ML-hybrid DFT (HSE06) predicts that Gd on Ba's site in Ba2AgInTe5 (space group Cmc21) (remark: further charges may be stable; 4f levels left out) has a (1+/0) thermodynamic transition level above the valence band edge of 0.94 eV.
ML-hybrid DFT (HSE06) gives a N-on-Sn substitution in orthorhombic Ca2Sn (remark: further charges may be stable) a (1+/0) thermodynamic transition level above the valence band edge of 0.19 eV.
ML-hybrid DFT (HSE06) gives an Au self-interstitial in Ag1 Au1 O6 Ra4 (space group Cmcm) (remark: further charges may be stable) a (1+/0) thermodynamic transition level above the valence band edge of 2.09 eV.
ML-r2SCAN with HSE06 band edges gives a N-on-O substitution in Na6 O7 Si2 (space group P21/c) (remark: further charges may be stable) a (1+/0) thermodynamic transition level above the valence band edge of 0.85 eV.
ML-r2SCAN with HSE06 band edges gives an O-on-N substitution in Ba2 Mg1 N2 (space group I4/mmm) (remark: further charges may be stable) a (1+/0) thermodynamic transition level above the valence band edge of 1.18 eV.
ML-r2SCAN with HSE06 band edges predicts that an Al-on-Si substitution in Ba1 Mg1 O8 Si2 Sr2 (space group P-3m1) (remark: further charges may be stable) has a (1+/0) thermodynamic transition level above the valence band edge of 0.29 eV.
ML-r2SCAN with HSE06 band edges gives a La-on-Bi substitution in mullite-type Bi2Al4O9 (remark: further charges may be stable) a (1+/0) thermodynamic transition level above the valence band edge of 0.63 eV.
ML-hybrid DFT (HSE06) predicts that a N-on-O substitution in Mg2 O4 Th1 (space group C2/m) (remark: further charges may be stable) has a (1+/0) thermodynamic transition level above the valence band edge of 1.09 eV.
ML-DD-RSH-CAM gives Cl on O's site in C18H32CdHf6O8 (space group C2) (remark: further charges may be stable) a (1+/0) thermodynamic transition level above the valence band edge of 4.03 eV.
ML-hybrid DFT (HSE06) predicts that a Zn-on-Li substitution in Cl4 Li2 Mg1 (space group Cmmm) (remark: further charges may be stable) has a (1+/0) thermodynamic transition level above the valence band edge of 5.04 eV.
ML-r2SCAN with HSE06 band edges predicts that a Pb-on-P substitution in Ga1 P1 (space group F-43m) (remark: further charges may be stable) has a (1+/0) thermodynamic transition level above the valence band edge of 0.37 eV.
ML-r2SCAN+rVV10 with HSE06 band edges gives an Al-on-Zn substitution in ordered Cd0.8Zn0.2Te (space group R3m) (remark: further charges may be stable) a (1+/0) thermodynamic transition level above the valence band edge of 1.57 eV.
ML-r2SCAN with HSE06 band edges gives a H-on-O substitution in Ca2 O7 Ta2 (space group C2/m) (remark: further charges may be stable) a (1+/0) thermodynamic transition level above the valence band edge of 4.50 eV.
ML-hybrid DFT (HSE06) gives a Cr-on-Be substitution in Ag2 Be1 S4 Sn1 (space group I-4) (remark: further charges may be stable) a (1+/0) thermodynamic transition level above the valence band edge of 0.73 eV.
ML-hybrid DFT (HSE06) gives interstitial H in Cu6Zn3Sn3Se4S8 (space group Cm) (remark: further charges may be stable) a (1+/0) thermodynamic transition level above the valence band edge of 0.90 eV.
ML-hybrid DFT (HSE06) predicts that a Cl-on-O substitution in Br3 Nd1 O9 (space group P21/c) (remark: further charges may be stable; 4f levels left out) has a (1+/0) thermodynamic transition level above the valence band edge of 2.45 eV.